Compound & Symmetry & Method & Remark & Predicted bandgap energy [eV] \\
\hline
Al4 Co2 Ga2 Ge1 Hf6 & Cmcm & ML-HSE & - & 0.00 \\
MoB2C2 & P3m1 & ML-HSE & - & 0.00 \\
ordered Sn0.75Si0.25O2 & Immm & ML-DD-r2SCANH with spin-orbit coupling & - & 4.46 \\
H7 Si2 V2 & P-1 & ML-DD-RSH-CAM with spin-orbit coupling & - & 1.57 \\
C7H7F & P2_1 & ML-HSE & - & 4.73 \\
Cs1 F5 & C2/c & ML-HSE & - & 3.60 \\
La9Sn2Te2Se3O2 & P-6m2 & ML-HSE & - & 0.00 \\
Co4 Pd3 Pt4 Rh4 & R-3 & ML-HSE & - & 0.00 \\
K1 O14 P3 U2 & Pbcn & ML-HSE & - & 4.26 \\
Au1 F32 La8 Sn3 & P1 & ML-PBE0 & - & 3.02 \\
Be2 Gd3 Ho1 O10 Zn2 & Pnma & ML-HSE & 4f levels left out & 4.62 \\
Ga15 O72 Sc1 Si24 & P1 & ML-HSE & - & 6.06 \\
O2 P1 Tl1 & Pmn2_1 & ML-DD-r2SCANH with spin-orbit coupling & - & 3.49 \\
C6H8O4Zn & P-1 & ML-G0W0 with spin-orbit coupling & - & 7.70 \\
In2 N1 Ti2 & P6_3/mmc & ML-HSE & - & 0.00 \\
Nd2(C2Ge4)3·6H2O & P-1 & ML-HSE & 4f levels left out & 3.19 \\